Values estimated by a neural network for materials that may not exist (not calculations):

According to ML-r2SCAN+rVV10, tetragonal Mg₆GeSb (space group No. 129) has a bulk elastic modulus of 48.6 GPa.